Surrogate-model predictions

Q: What does ML-predicted r²SCAN+rVV10 give for the CsGeI3(11-20) [R3m]/NiFe2O4(100) [Imma] [spinel (110)] interface?
A: The interfacial work of separation is 0.62 J m⁻².

Task: estimate the ML-predicted r²SCAN+rVV10 result for the orthorhombic perovskite-structured YAlO3(100)–Cr(110) interface (remark: this method failed a lab check: a work of adhesion's change between two substrates).
Answer: interfacial work of separation 2.11 J m⁻²

Q: What does ML-predicted r²SCAN+rVV10 give for the SrWO4(101) [I4_1/a]/BiO2(111) [C2/c] interface?
A: The interfacial work of separation is 0.68 J m⁻².

Q: What does ML-predicted r²SCAN+rVV10 give for the Pd(111) [Fm-3m]/ZnS(110) [F-43m] interface (remark: this method failed a lab check: work of separation)?
A: The interfacial work of separation is 1.5 J m⁻².

Q: What does ML-predicted r²SCAN+rVV10 give for Im-3m Mo(110) on I41md NbP(001)?
A: The interfacial work of separation is 4.7 J m⁻².

Task: estimate the ML-predicted r²SCAN+rVV10 result for the SrTe(100) [Fm-3m]/KCl(110) [Fm-3m] interface.
Answer: interfacial work of separation 0.33 J m⁻²

Task: estimate the ML-predicted r²SCAN+rVV10 result for the HfO2(210) (polar orthorhombic hafnia type)–K(110) interface (remark: this method failed a lab check: a work of adhesion's change between two substrates).
Answer: interfacial work of separation 0.85 J m⁻²

Q: What does ML-predicted r²SCAN+rVV10 give for the SrPd5(0001) [P6/mmm]/W2C(010) [Pbcn] interface?
A: The interfacial work of separation is 4.51 J m⁻².

Task: estimate the ML-predicted r²SCAN+rVV10 result for Pm-3m LuMg(110) on Pm-3m YAg(110).
Answer: interfacial work of separation 2.49 J m⁻²

Q: What does ML-predicted r²SCAN+rVV10 give for the WB(112) [I4_1/amd]/Pm(0001) [P6_3/mmc] interface?
A: The interfacial work of separation is 3.46 J m⁻².

Task: estimate the ML-predicted r²SCAN+rVV10 result for the SrGa4(112) [I4/mmm]/ThOS(001) [P4/nmm] interface (remark: this method failed a lab check: work of separation).
Answer: interfacial work of separation 0.68 J m⁻²

Task: estimate the ML-predicted r²SCAN+rVV10 result for the TaB2(0001) [P6/mmm]/PdAs2(111) [Pa-3] interface.
Answer: interfacial work of separation 4.06 J m⁻²